According to ML-r2SCAN, a (101) slab of Ba<sub>4</sub>BiFeO<sub>8</sub> [Cmmm] has a surface energy of 0.76 J/m2. At the ML-r2SCAN level, a (001) slab of La<sub>5</sub>Y<sub>3</sub>O<sub>12</sub> [I2<sub>1</sub>2<sub>1</sub>2<sub>1</sub>] shows a surface energy of 1.10 J/m2. According to ML-r2SCAN, a (110) slab of YN [Fm-3m] has a surface energy of 1.89 J/m2. According to ML-r2SCAN, a tetragonal TmFe₂Si₂(112) slab [I4/mmm] has a surface energy of 1.83 J/m2. At the ML-r2SCAN+rVV10 level, a (100) slab of Rb<sub>2</sub>Cd<sub>2</sub>Te<sub>7</sub>Pb<sub>3</sub> [Cmc2<sub>1</sub>] shows a surface energy of 0.31 J/m2. According to ML-r2SCAN+rVV10, a (201) slab of Tl<sub>3</sub>LaS<sub>3</sub> [P2<sub>1</sub>/m] has a surface energy of 0.29 J/m2. According to ML-r2SCAN, a (010) slab of TbCdGa<sub>2</sub> [Cmcm] has a surface energy of 0.91 J/m2. At the ML-r2SCAN level, a (10-11) slab of Th<sub>2</sub>As<sub>2</sub>Se [P-3m1] shows a surface energy of 0.68 J/m2.